tetragonal HfSe (space group P4/nmm, #129) | ML-r2SCAN | electron-phonon resistivity at 300 K: 79 μΩ-cm
rhombohedral Na2Be3Si3SnOs3 (space group R-3m, #166) | ML-r2SCAN | electron-phonon resistivity at 300 K: 30.8 μΩ-cm
cubic NiCeB12 (space group F-43m, #216) | ML-r2SCAN | electron-phonon resistivity at 300 K: 32.8 μΩ-cm
Pd5Sb6Bi (space group I4mm) | ML-r2SCAN | electron-phonon resistivity at 300 K: 34.2 μΩ-cm
tetragonal ordered NaSi0.6Ge0.4Au2 (space group I-4m2, #119) | ML-PBEsol with spin–orbit coupling | electron-phonon resistivity at 300 K: 57 μΩ-cm
rhombohedral Ti3Be3Ge3Pd12C2 (space group R-3m, #166) | ML-PBEsol | electron-phonon resistivity at 300 K: 61 μΩ-cm
trigonal OPt4Ag (space group P-3m1, #164) | ML-r2SCAN | electron-phonon resistivity at 300 K: 19.2 μΩ-cm
monoclinic Ho2Ni4B3Rh2 (space group C2/m, #12) | ML-r2SCAN | electron-phonon resistivity at 300 K: 34.3 μΩ-cm